Machine-learning estimates, not calculations

CuAu(101) bonded to TiSi-terminated Ti₅Si₃(101̄1) | surrogate r2SCAN+rVV10 (remark: this method has passed no lab check, and failed one on pairs that react) | W_sep: 3.2 J/m²
Cmc21 Si2N2O(110) on Pnma SnSe(100) | surrogate r2SCAN+rVV10 | W_sep: 1.1 J/m²